Compound & Space group & System & Method & E$_f$ [eV] \\
\hline
Al$_3$CuGd & #107 & neutral Al monovacancy, at the Al-rich extreme & ML-r2SCAN meta-GGA & 1.91 \\
Y4SrSe3 & I4/mmm & neutral Se vacancy, Se-rich & ML-r2SCAN meta-GGA & 4.60 \\
Mn$_2$Si$_2$Y & #139 & neutral Mn monovacancy, at the Mn-rich extreme & ML-r2SCAN meta-GGA & 2.05 \\
CsMn(SeCN)3 & P21/c & neutral C vacancy, C-rich & ML-r2SCAN meta-GGA & 1.33 \\
MnN$_3$Zr$_2$ & #8 & neutral N monovacancy, at the N-rich extreme & ML-r2SCAN meta-GGA & 2.07 \\
Ti2RhAu & P4/mmm & neutral Rh vacancy, Rh-rich & ML-r2SCAN meta-GGA & 2.75 \\
CaFeGa4 & Pmma & neutral Fe vacancy, Fe-rich & ML-r2SCAN meta-GGA & 0.57 \\
O$_{14}$Pd$_2$Sr$_9$Zn$_4$ & #12 & neutral Zn monovacancy, at the Zn-rich extreme & ML-r2SCAN meta-GGA & 3.50 \\
PrAgTe2 & Pnma & neutral Te vacancy, Te-rich & ML-r2SCAN+rVV10 & 2.48 \\
Ba21Mg15Zr2Sc9Mn21 & C2/m & neutral Mg vacancy, Mg-rich & ML-DFT (PBEsol) & 0.66 \\
B$_2$F$_9$O$_6$Tm$_5$ & #15 & neutral O monovacancy, at the O-rich extreme & ML-r2SCAN meta-GGA & 6.48 \\
GaPdSc & #62 & neutral Pd monovacancy, at the Pd-rich extreme & ML-r2SCAN meta-GGA & 2.33 \\
IrLaPd & #189 & neutral La monovacancy, at the La-rich extreme & ML-r2SCAN meta-GGA & 4.11 \\
Mn4N3 & C2/c & neutral N vacancy, N-rich & ML-r2SCAN meta-GGA & 1.19 \\
B$_4$CaW & #191 & neutral W monovacancy, at the W-rich extreme & ML-r2SCAN meta-GGA & 2.73 \\
ScAl5CuPdPt & F-43m & neutral Pd vacancy, Pd-rich & ML-r2SCAN meta-GGA & 3.01 \\